Learned estimates of DFT results for possibly hypothetical materials (not simulated directly)

Calculations on Pnma Ba3GeO(010) on P3221 SiO2(10-10), fit 2 with ML-r²SCAN+rVV10 (remark: this method failed a lab check) yield a work of separation of 2.6 J/m².
With ML-r²SCAN+rVV10, we obtain for cubic MgAg (111)/cubic YZn (111), coincidence cell 2 (remark: this method failed a lab check) a work of separation of 2.4 J/m².
With ML-r²SCAN+rVV10, we obtain for Im-3m Li(110) on P4/nmm LiOH(001) (remark: this method failed a lab check) a work of separation of 0.3 J/m².
With ML-r²SCAN+rVV10, we obtain for C2/m Ga2O3(100) on Fd-3m C(100) (remark: this method failed a lab check) a work of separation of 2.0 J/m².
Calculations on tetragonal TaP (101)/cubic CdF$_2$ (111) with ML-r²SCAN+rVV10 (remark: this method failed a lab check) yield a work of separation of 1.4 J/m².
With ML-r²SCAN+rVV10, we obtain for cubic Laves phase YNi$_2$ (111)/cubic SrS (100) (remark: this method failed a lab check) a work of separation of 1.1 J/m².
With ML-r²SCAN+rVV10, we obtain for cubic NdB$_6$ (111)/ferroelectric orthorhombic ZrO$_2$ (210) (remark: this method failed a lab check) a work of separation of 1.3 J/m².
With ML-r²SCAN+rVV10, we obtain for cubic TiN (100)/orthorhombic Ta$_3$N$_5$ (110) (remark: this method failed a lab check) a work of separation of 1.5 J/m².
Calculations on orthorhombic Cs$_2$Se$_3$ (110)/tetragonal PtS (101) with ML-r²SCAN+rVV10 (remark: this method failed a lab check) yield a work of separation of 0.6 J/m².
Calculations on β-Mn-type Mo$_3$Al$_2$C (100)/cubic CdTe (110) with ML-r²SCAN+rVV10 (remark: this method failed a lab check) yield a work of separation of 1.5 J/m².
Calculations on CsCl-type TbZn (110)/L12 VRh$_3$ (100) with ML-r²SCAN+rVV10 (remark: this method failed a lab check) yield a work of separation of 4.1 J/m².
Calculations on Im-3m W(110) on Pnma PtSi(101) with ML-r²SCAN+rVV10 (remark: this method failed a lab check) yield a work of separation of 4.2 J/m².
With ML-r²SCAN+rVV10, we obtain for Cmcm Ca3VN3(100) on P63mc BeO(0001)A, fit 2 (remark: this method failed a lab check) a work of separation of 1.9 J/m².
Calculations on P63/mmc PtSn(10-11) on R-3m CsICl2(01-12), fit 2 with ML-r²SCAN+rVV10 (remark: this method failed a lab check) yield a work of separation of 0.8 J/m².
Calculations on trigonal Ta$_2$C (10$\bar{1}$0)/monoclinic Te$_2$O$_5$ (001) with ML-r²SCAN+rVV10 (remark: this method failed a lab check) yield a work of separation of 4.6 J/m².
With ML-r²SCAN+rVV10, we obtain for R-3m TlBiS2(10-14) on Pnma Mg2SiO4(101) (remark: this method failed a lab check) a work of separation of 1.1 J/m².
Calculations on chalcopyrite CaGeN$_2$ (001)/tetragonal Na$_2$HgO$_2$ (001) with ML-r²SCAN+rVV10 (remark: this method failed a lab check) yield a work of separation of 1.0 J/m².
Calculations on cubic RhSi (110)/chalcopyrite-type CuPN$_2$ (101) with ML-r²SCAN+rVV10 (remark: this method failed a lab check) yield a work of separation of 2.5 J/m².
With ML-r²SCAN+rVV10, we obtain for cubic Laves phase HfMo$_2$ (100)/cubic BAs (110) (remark: this method failed a lab check) a work of separation of 3.5 J/m².
With ML-r²SCAN+rVV10, we obtain for orthorhombic Pd$_3$S (110)/cubic Y$_2$O$_3$ (110) (remark: this method failed a lab check) a work of separation of 1.4 J/m².
With ML-r²SCAN+rVV10, we obtain for rhombohedral Zr$_3$O (0001)/hexagonal AlN (11$\bar{2}$0) (remark: this method failed a lab check) a work of separation of 2.9 J/m².
With ML-r²SCAN+rVV10, we obtain for α-Mg$_3$Sb$_2$ (01$\bar{1}$1)/tetragonal SnO$_2$ (100) (remark: this method failed a lab check) a work of separation of 1.3 J/m².
Calculations on trigonal Tm$_2$O$_2$S (0001)/monoclinic Ta$_2$O$_5$ (100) with ML-r²SCAN+rVV10 (remark: this method failed a lab check) yield a work of separation of 1.8 J/m².
With ML-r²SCAN+rVV10, we obtain for R-3c Al2O3(01-12) on Pnma YScO3(110) (remark: this method failed a lab check) a work of separation of 2.2 J/m².